{"compound": "Co3BiSe", "space_group": "Pmc21", "method": "ML-DFT (r2SCAN)", "spectral reflectance R(λ) at 650 nm [%]": 55.3}
{"compound": "Sr₆Mg₅Si₉Ag₄", "space_group": "P3m1", "method": "ML-DFT (r2SCAN)", "spectral reflectance R(λ) at 650 nm [%]": 39.7}
{"compound": "SnPtCuSe₂", "space_group": "Cmc2₁", "method": "ML-DFT (r2SCAN)", "spectral reflectance R(λ) at 650 nm [%]": 43.2}
{"compound": "Ba₂SbS₃", "space_group": "Immm", "method": "ML-r2SCAN+rVV10", "spectral reflectance R(λ) at 650 nm [%]": 27.8}
{"compound": "In₂Ag₃Ba", "space_group": "P6/mmm", "method": "ML-DFT (r2SCAN)", "spectral reflectance R(λ) at 650 nm [%]": 65.7}
{"compound": "Os₃CuNd", "space_group": "I4mm", "method": "ML-DFT (r2SCAN)", "spectral reflectance R(λ) at 650 nm [%]": 61.3}
{"compound": "SrNi3Al9", "space_group": "R32", "method": "ML-DFT (r2SCAN)", "spectral reflectance R(λ) at 650 nm [%]": 52.7}
{"compound": "Ag₄Cu₅Sr", "space_group": "P2₁", "method": "ML-DFT (r2SCAN)", "spectral reflectance R(λ) at 650 nm [%]": 75.6}
{"compound": "AlCdAg2P2Pt3", "space_group": "Pmc21", "method": "ML-DFT (r2SCAN)", "spectral reflectance R(λ) at 650 nm [%]": 49.3}
{"compound": "ScCa₂Si₄", "space_group": "Immm", "method": "ML-DFT (r2SCAN)", "spectral reflectance R(λ) at 650 nm [%]": 38.5}
{"compound": "Pt₂Ca₃Ge₃", "space_group": "Cmcm", "method": "ML-DFT (r2SCAN)", "spectral reflectance R(λ) at 650 nm [%]": 43.3}
{"compound": "Ga₄Co₃Mn", "space_group": "P4/mmm", "method": "ML-DFT (r2SCAN)", "spectral reflectance R(λ) at 650 nm [%]": 48.9}
{"compound": "Ga₆RuSc₂", "space_group": "Fm3̄m", "method": "ML-DFT (r2SCAN)", "spectral reflectance R(λ) at 650 nm [%]": 50.4}
{"compound": "Dy4Bi6Te2Se3", "space_group": "I4mm", "method": "ML-r2SCAN+rVV10", "spectral reflectance R(λ) at 650 nm [%]": 45.2}
{"compound": "Pd₄Ga", "space_group": "I4/m", "method": "ML-DFT (r2SCAN)", "spectral reflectance R(λ) at 650 nm [%]": 64.4}
{"compound": "ordered Hf₁.₅Ti₀.₅CS", "space_group": "P3m1", "method": "ML-DFT (r2SCAN)", "spectral reflectance R(λ) at 650 nm [%]": 53.5}